Predictions of a model fitted to DFT for real and hypothetical materials.

At the ML-r²SCAN level, rhombohedral BaPdZn2 (R-3m) shows a plasma frequency of 4.9 eV.

According to ML-r²SCAN, Co5Al8 (I-43m) has a plasma frequency of 2.3 eV.

At the ML-r2SCAN+rVV10 level, NbPt2Se2S (P21/m) shows a plasma frequency of 2.4 eV.

According to ML-r²SCAN, Ti6V3Ga6Rh5 (P4/mmm) has a plasma frequency of 2.0 eV.